Estimates, from a fitted model

For each compound: ML-estimated bulk modulus [GPa]; ML-estimated volume per atom V₀ [Å³/atom]; ML-estimated T_m [kelvins]
BaMnSi2O6: 77 13.55 1500
Si0.95O0.05: 91 19.67 1400
KNdSO3: 62 16.74 1400
Eu0.8La0.2: 13.1 45.9 1100